Machine-learning estimates, not calculations

estimated r²SCAN+rVV10 predicts that a film of cubic silicon(111) on tetragonal Cs₂HgO₂(101) has an ideal work of separation of 0.38 J m-2.

estimated r²SCAN+rVV10 gives a film of cubic silver(100) on tetragonal silver indium telluride (001) (remark: this method failed a lab check: work of separation) an ideal work of separation of 1.36 J m-2.

estimated r²SCAN+rVV10 gives a film of hexagonal Nb₃Se₄(101̄0) on trigonal Ni₂In₃(101̄0) an ideal work of separation of 1.48 J m-2.

estimated r²SCAN+rVV10 predicts that Fd-3m LaRu2(100) on P21/m ZrTe3(001) has an ideal work of separation of 1.78 J m-2.

estimated r²SCAN+rVV10 predicts that a film of orthorhombic scandium monosilicide (010) on tetragonal Th₂N₂Te(103) (remark: this method failed a lab check: work of separation) has an ideal work of separation of 1.3 J m-2.

estimated r²SCAN+rVV10 predicts that Pa-3 PdSb2(110) on Pm-3m HfRu(110) has an ideal work of separation of 2.97 J m-2.

estimated r²SCAN+rVV10 predicts that titanium nitride (110) covered by lithium(110) (remark: this method has passed no lab check, and failed one on pairs that react) has an ideal work of separation of 2.37 J m-2.

estimated r²SCAN+rVV10 gives P4/mmm CoPt(001) on I-42m Cu2ZnGeSe4(001) (remark: this method failed a lab check: work of separation) an ideal work of separation of 2.34 J m-2.

estimated r²SCAN+rVV10 predicts that PdCoO₂(011̄2) covered by titanium(0001) (remark: this method has passed no lab check, and failed one on pairs that react) has an ideal work of separation of 4.93 J m-2.

estimated r²SCAN+rVV10 predicts that a film of trigonal silica(011̄1) on trigonal BaMg₂Bi₂(0001) has an ideal work of separation of 1.76 J m-2.

estimated r²SCAN+rVV10 predicts that a film of cubic HfIr₃(100) on orthorhombic LaRh(010) has an ideal work of separation of 4.11 J m-2.

estimated r²SCAN+rVV10 gives a film of cubic strontium fluoride (111) on monoclinic gadolinium niobate (010) an ideal work of separation of 0.99 J m-2.

estimated r²SCAN+rVV10 gives Al(111) on Sn-ended CaSnO3(010) (orthorhombic perovskite structure) (remark: this method failed a lab check: a work of adhesion's change between two substrates) an ideal work of separation of 2.41 J m-2.

estimated r²SCAN+rVV10 predicts that a film of cubic titanium carbide (100) on titanium dioxide (100) (P4₂/mnm) (remark: this method failed a lab check: work of separation) has an ideal work of separation of 1.02 J m-2.

estimated r²SCAN+rVV10 predicts that a film of cubic ruthenium monosilicide (110) on cubic Th₃Sb₄(110) has an ideal work of separation of 2.54 J m-2.

estimated r²SCAN+rVV10 predicts that P-3m1 Co2AlSi2(11-20) on Fm-3m PtSn2(110) has an ideal work of separation of 2.18 J m-2.

estimated r²SCAN+rVV10 gives baddeleyite-structured hafnium oxide (111) covered by iron(110) (remark: this method failed a lab check: a work of adhesion's change between two substrates) an ideal work of separation of 1.55 J m-2.

estimated r²SCAN+rVV10 predicts that a film of tetragonal Hf₃Ge₂(100) on cubic rubidium fluoride (100) (remark: this method failed a lab check: work of separation) has an ideal work of separation of 0.93 J m-2.

estimated r²SCAN+rVV10 predicts that P63/mmc Ru(10-11) on P-31m CaSb2O6(11-20) (remark: this method failed a lab check: work of separation) has an ideal work of separation of 2.82 J m-2.

estimated r²SCAN+rVV10 predicts that Fm-3m Au(111) on P21/c MoO2(10-1) has an ideal work of separation of 0.65 J m-2.

estimated r²SCAN+rVV10 gives a film of cubic cobalt chromite (100) on tetragonal thorium oxyselenide (001) an ideal work of separation of 1.76 J m-2.

estimated r²SCAN+rVV10 predicts that a film of hexagonal YCu₅(0001) on cubic lanthanum hexaboride (111) has an ideal work of separation of 2.55 J m-2.

estimated r²SCAN+rVV10 predicts that a film of cubic scandium trialuminide (100) on tetragonal diplatinum silicide (112) has an ideal work of separation of 3.42 J m-2.

estimated r²SCAN+rVV10 predicts that a film of hexagonal tungsten mononitride (0001) on tetragonal yttrium disilicide (001) has an ideal work of separation of 4.34 J m-2.